Rough figures, taken from calculations and perturbed at random

formula; space group; system; method; remark; result
ordered Hf0.5Zr0.5O2; Pc, #7; Si–vacancy complex (Si_Hf–Va_O), an ordered alloy; approximate hybrid DFT (HSE06); -; E_b (neutral defects, positive if bound) 1.16 eV
c-indium oxide; -; Si–vacancy complex (Si_In–Va_O); approximate hybrid DFT (HSE06); -; E_b (Fermi energy at the conduction band edge, positive if bound) 0.36 eV
4H-SiC; P63mc; C on Si's site next to Cl on C's site; approximate hybrid DFT (HSE06); C_Si–Cl_C can rearrange into a lower defect; E_b (C_Si^× + Cl_C^× -> (C_Si-Cl_C)^×, positive if bound) 2.31 eV
diamond-cubic germanium; -; Bi–Si complex (Bi_Ge–Si_Ge); approximate hybrid DFT (HSE06); -; E_b (Fermi energy at mid-gap, positive if bound) -0.39 eV
IGZO; P2/m, #10; Sn–W complex (Sn_In–W_In), an ordered alloy; approximate hybrid DFT (HSE06); -; E_b (Sn_In^• + W_In^• -> (Sn_In-W_In)^••, positive if bound) -0.3 eV
cubic yttrium oxide; Ia-3, #206; Ca–H complex (Ca_Y–H_i); approximate hybrid DFT (HSE06); the host may rearrange around Ca_Y(+1); E_b (Fermi level at the host's own trapped hole's level, positive if bound) 0.13 eV
zinc-blende GaAs; F-43m; Mg on Ga's site next to Se on As's site; approximate hybrid DFT (HSE06); -; E_b (Mg_Ga′ + Se_As^• -> (Mg_Ga-Se_As)^×, positive if bound) 0.23 eV
m-hafnium oxide; -; La–Y complex (La_Hf–Y_Hf); approximate hybrid DFT (HSE06); the host may rearrange around La_Hf–Y_Hf(0); E_b (neutral defects, positive if bound) 0.64 eV
Si2N2O; Cmc21; Al on Si's site next to a vacancy of N; approximate hybrid DFT (HSE06); "Al_Si–v_N can rearrange into a lower defect; v_N can rearrange into a lower defect"; E_b (Al_Si′ + Va_N^• -> (Al_Si-Va_N)^×, positive if bound) 1.36 eV
zinc-blende Si0.5Ge0.5; -; B–vacancy complex (B_Si–Va_Ge), an ordered alloy; approximate hybrid DFT (HSE06); "B_Si–v_Ge(-2) can rearrange into a lower defect; B_Si(-1) can rearrange into a lower defect; v_Ge(-1) can rearrange into a lower defect"; E_b (B_Si′ + Va_Ge′ -> (B_Si-Va_Ge)′′, positive if bound) -0.41 eV
zircon (ZrSiO4); -; Al–H complex (Al_Si–H_i); approximate hybrid DFT (HSE06); -; E_b (Al_Si′ + H_i^• -> (Al_Si-H_i)^×, positive if bound) 0.57 eV
diamond cubic Si; Fd-3m; Sb on Si's site next to interstitial H; approximate hybrid DFT (HSE06); -; E_b (Fermi energy at the valence band edge, positive if bound) -0.22 eV
cubic boron arsenide; F-43m, #216; C–vacancy complex (C_As–Va_B); approximate hybrid DFT (HSE06); -; E_b (Fermi energy at the valence band edge, positive if bound) 1.24 eV
w-aluminum nitride; -; Be–Be complex (Be_Al–Be_Al); approximate hybrid DFT (HSE06); -; E_b (Be_Al′ + Be_Al′ -> (Be_Al-Be_Al)′′, positive if bound) -0.96 eV
monoclinic ZrO2; P21/c; Ca on Zr's site next to Cl on O's site; approximate hybrid DFT (HSE06); -; E_b (Fermi energy at the conduction band edge, positive if bound) 0.61 eV
anatase titanium dioxide; -; Al–Nb complex (Al_Ti–Nb_Ti); approximate hybrid DFT (HSE06); "the host may rearrange around Al_Ti–Nb_Ti(+2); the host may rearrange around Al_Ti(+1)"; E_b (Fermi level at the host's own trapped hole's level, positive if bound) 0.02 eV
wurtzite zinc oxide; -; vacancy–H complex (Va_Zn–H_i); approximate hybrid DFT (HSE06); -; E_b (Va_Zn′ + H_i^• -> (Va_Zn-H_i)^×, positive if bound) 2.35 eV
wurtzite gallium nitride; -; Be–Li complex (Be_Ga–Li_Ga); approximate hybrid DFT (HSE06); -; E_b (Be_Ga′ + Li_Ga′ -> (Be_Ga-Li_Ga)′′, positive if bound) -0.35 eV
alpha-quartz silica; P3221, #154; Al–H complex (Al_Si–H_i); approximate hybrid DFT (HSE06); Al_Si–H_i(-2) is lower with its parts further apart; E_b (Al_Si′ + H_i′ -> (Al_Si-H_i)′′, positive if bound) -1.16 eV
diamond (carbon); -; O–vacancy complex (O_C–Va_C); approximate hybrid DFT (HSE06); -; E_b (O_C^× + Va_C^× -> (O_C-Va_C)^×, positive if bound) 4.97 eV
corundum (alumina); -; vacancy–H complex (Va_Al–H_i); approximate hybrid DFT (HSE06); "the host may rearrange around v_Al–H_i(+1); v_Al can rearrange into a lower defect"; E_b (Va_Al^× + H_i^• -> (Va_Al-H_i)^•, positive if bound) 1.66 eV
h-BN; P63/mmc; Mg on B's site next to a vacancy of B; approximate hybrid DFT (HSE06); "Mg_B–v_B(+1) can rearrange into a lower defect; Mg_B–v_B can rearrange into a lower defect; v_B can rearrange into a lower defect"; E_b (Mg_B^• + Va_B^× -> (Mg_B-Va_B)^•, positive if bound) 3.14 eV
β-gallium oxide; C2/m, #12; In–O complex (In_Ga–O_i); approximate hybrid DFT (HSE06); -; E_b (neutral defects, positive if bound) 0.12 eV